ML-r2SCAN+rVV10 predicts that the ilmenite-structured MgTiO$_{3}$(10$\bar{1}$4)/Sc(0001) interface (remark: this method failed a lab check) has a work of separation W$_{sep}$ of 2.55 J m⁻². ML-r2SCAN+rVV10 predicts that the shcherbinaite-structured V$_{2}$O$_{5}$(001)/NiAl(110) interface (remark: this method failed a lab check) has a work of separation W$_{sep}$ of 1.41 J m⁻². ML-r2SCAN+rVV10 gives the monazite-structured LaPO$_{4}$(001)/V(110) interface (remark: this method failed a lab check) a work of separation W$_{sep}$ of 1.47 J m⁻². ML-r2SCAN+rVV10 predicts that Fe(110) on N-ended Ta2N(0001) (ε-Fe2N structure) (remark: this method failed a lab check) has a work of separation W$_{sep}$ of 3.42 J m⁻². ML-r2SCAN+rVV10 gives Sb(0001) on ReB2(10−10) (rhenium diboride structure) (remark: this method failed a lab check) a work of separation W$_{sep}$ of 1.68 J m⁻². ML-r2SCAN+rVV10 predicts that the rock salt-structured NbN(001)/Cd(0001) interface (remark: this method failed a lab check) has a work of separation W$_{sep}$ of 1.12 J m⁻². ML-r2SCAN+rVV10 predicts that the rhenium diboride-structured ReB$_{2}$(10$\bar{1}$0)/Na(110) interface (remark: this method failed a lab check) has a work of separation W$_{sep}$ of 1.74 J m⁻². ML-r2SCAN+rVV10 gives K(110) on TiSi-ended Ti5Si3(10−11) (Mn5Si3 structure) (remark: this method failed a lab check) a work of separation W$_{sep}$ of 0.96 J m⁻². ML-r2SCAN+rVV10 predicts that the Hf-terminated orthorhombic perovskite-structured SrHfO$_{3}$(101)/V(110) interface (remark: this method failed a lab check) has a work of separation W$_{sep}$ of 2.10 J m⁻². ML-r2SCAN+rVV10 gives the YB-terminated aluminium diboride-structured YB$_{2}$(11$\bar{2}$1)/Al$_{3}$Sc(111) interface (remark: this method failed a lab check) a work of separation W$_{sep}$ of 2.46 J m⁻². ML-r2SCAN+rVV10 predicts that the scheelite-structured PbWO$_{4}$(001)/Ti(0001) interface (remark: this method failed a lab check) has a work of separation W$_{sep}$ of 3.05 J m⁻². ML-r2SCAN+rVV10 predicts that the wurtzite-structured BeO(10$\bar{1}$0)/Pt(111) interface (remark: this method failed a lab check) has a work of separation W$_{sep}$ of 0.79 J m⁻². ML-r2SCAN+rVV10 predicts that the cubic perovskite-structured SrVO$_{3}$(110)/Ir(111) interface (remark: this method failed a lab check) has a work of separation W$_{sep}$ of 1.28 J m⁻². ML-r2SCAN+rVV10 predicts that the tugarinovite-structured MoO$_{2}$(100)/CuAu(101) interface (remark: this method failed a lab check) has a work of separation W$_{sep}$ of 1.19 J m⁻². ML-r2SCAN+rVV10 gives the wolframite-structured MgWO$_{4}$($\bar{1}$11)/CuAu(101) interface (remark: this method failed a lab check) a work of separation W$_{sep}$ of 0.63 J m⁻². ML-r2SCAN+rVV10 gives the V-terminated aluminium diboride-structured VB$_{2}$(0001)/K(110) interface (remark: this method failed a lab check) a work of separation W$_{sep}$ of 1.17 J m⁻².